A fitted model's guesses for possibly hypothetical materials

[ML-r2SCAN] Cr2Fe5Rh6W7 in Immm: lowest plasmon = 13.3 eV
[ML-r2SCAN] PmHf2Al2C4 in Cm: lowest plasmon = 16.1 eV
[ML-r2SCAN] Sc2Ir4InSi3 in P-4m2: lowest plasmon = 19.5 eV
[ML-r2SCAN] Sc4AuPSe2 in P2/m: lowest plasmon = 16.2 eV
[ML-r2SCAN] ScSn5 in Cmcm: lowest plasmon = 13.8 eV
[ML-r2SCAN] Sc6GaCoCuPt2 in Pmm2: lowest plasmon = 13.4 eV
[ML-r2SCAN] Ta2PtAl3 in P6_3/mmc: lowest plasmon = 20.4 eV
[ML-r2SCAN] La2AuZn in Pmma: lowest plasmon = 11.4 eV
[ML-r2SCAN] Ce2ScThN4 in P2/m: lowest plasmon = 11.5 eV
[ML-r2SCAN] SrCu2Ga2Al in Cmcm: lowest plasmon = 13.1 eV
[ML-r2SCAN] ScTi3NbZn7 in C2/m: lowest plasmon = 15.0 eV
[ML-r2SCAN] ZnHg2Sn in P4/mmm: lowest plasmon = 10.4 eV
[ML-r2SCAN] La3Zn2Au in P4/mmm: lowest plasmon = 11.5 eV
[ML-r2SCAN] Al3InCuNi3Pt2 in Cmmm: lowest plasmon = 16.9 eV
[ML-r²SCAN+rVV10] Ge5SbTe4 in I4/mmm: lowest plasmon = 14.9 eV
[ML-r2SCAN] Nb3Ru3Ge2Si in P31m: lowest plasmon = 21.3 eV
[ML-r2SCAN] Sr2Cu6Ag in Fm-3m: lowest plasmon = 8.7 eV
[ML-r2SCAN] Ti3Si3W9N16 in P-31m: lowest plasmon = 18.3 eV
[ML-r2SCAN] Zn4Si3Ni7Ru6 in R-3m: lowest plasmon = 18.9 eV
[ML-r2SCAN] UCuGa in P63/mmc: lowest plasmon = 14.6 eV
[ML-r2SCAN] ZrPd4Al3 in R-3m: lowest plasmon = 16.1 eV
[ML-r2SCAN] Zr6FeAs2 in P-62m: lowest plasmon = 18.0 eV
[ML-r2SCAN] YAu2Ga3 in P6/mmm: lowest plasmon = 13.4 eV
[ML-r2SCAN] Tm2Ag2In in P4/mbm: lowest plasmon = 12.0 eV
[ML-r2SCAN] Zr12Cu6Ge7Pd2 in R3m: lowest plasmon = 16.8 eV
[ML-r2SCAN] Mg3TiZn8 in R3m: lowest plasmon = 12.8 eV
[ML-r2SCAN] Al3In2Ga4Ge10 in P21212: lowest plasmon = 15.1 eV
[ML-r2SCAN] TiIn2Sn in P2/m: lowest plasmon = 13.1 eV
[ML-r2SCAN] Zr2TiZnCuPd in Pmmm: lowest plasmon = 14.3 eV
[ML-r²SCAN+rVV10] La4BiNO2 in Cmcm: lowest plasmon = 11.0 eV
[ML-r2SCAN] Cs2LaAgO in P4/mmm: lowest plasmon = 5.3 eV
[ML-r2SCAN] MgCdGa12CoNi in P3m1: lowest plasmon = 13.9 eV